Properties predicted by machine learning for real and hypothetical materials.

ML-DFT-r2SCAN predicts that Ta₂CdSb₂O₉ in P1 has an electronic permittivity by r2SCAN of 5.04.
ML-DFT-r2SCAN gives SrCu₂Te₂ in Pnma an electronic permittivity of 10.3.
ML-DFT-r2SCAN predicts that AgBS2 in I41/amd has an electronic permittivity by r2SCAN of 6.43.
ML-DFT-HSE06 predicts that YMo₂O₄ in Fd-3m has an electronic permittivity of 5.02.
ML-DFT-r2SCAN gives CsInTe₂ in C2/m an electronic permittivity by r2SCAN of 5.23.
ML-DFT-HSE06 gives SrCr2O4 in I41/amd an electronic permittivity of 3.94.
ML-DFT-r2SCAN predicts that Y3BiO6 in R-3 has an electronic permittivity of 4.40.
ML-DFT-HSE06 gives In3SeF7 in P1 an electronic permittivity of 2.97.
ML-DFT-r2SCAN predicts that La₃₂O₃₁Se₈S₁₆F in Pmm2 has an electronic permittivity of 5.42.
ML-DFT-r2SCAN predicts that Zr(SeO3)2 in P21/c has an electronic permittivity of 3.56.
ML-DFT-HSE06 gives Mg₂SSe in Pmmn an electronic permittivity of 5.38.
ML-DFT-HSE06 gives CaSr₅O₆ in C2/m an electronic permittivity of 3.35.